Na0.5K0.5TaO3/LaIn0.5Ga0.5O3 heterostructure grown on Ba0.5Ca0.5TiO3(001) | an ML model of a dielectric-dependent hybrid + SOC (remark: this method failed a lab check) | CBO (LaGa0.5In0.5O3 − K0.5Na0.5TaO3) 1.71 eV